At the ML-HSE06 level, BaCa2Y6O12 (space group P-6) shows an electronic dielectric constant of 3.74.

According to ML-HSE06, K$_2$Ba$_4$Ge$_8$Sb$_2$Se$_7$ (space group P2$_1$/c) has an electronic dielectric constant of 7.47.

According to ML-r2SCAN+U, Ga$_2$TcF$_8$ (space group C2/m) has an electronic dielectric constant of 2.62.

According to ML-HSE06, PaTl$_2$InRh$_3$F$_{17}$ (space group P2$_1$2$_1$2$_1$) has an electronic dielectric constant of 2.89.